## 1L WSe2/a-Sm0.8Nd0.2O1.5 interface
ML-r2SCAN with hybrid band edges results
remark: a learned potential made the glass; this method failed a lab check; 4f levels left out
conduction-band offset (insulator minus the semiconductor): 2.59 eV